{"compound": "Ba2PCl", "space_group": "R-3m, No. 166", "system": "neutral Cl vacancy (VCl), Cl-rich chemical potentials", "method": "ML-r2SCAN", "defect formation energy [eV]": 4.70}
{"compound": "Y2Rh12Zr7", "space_group": "P-6, No. 174", "system": "neutral Zr vacancy (VZr), Zr-rich chemical potentials", "method": "ML-r2SCAN", "defect formation energy [eV]": 3.22}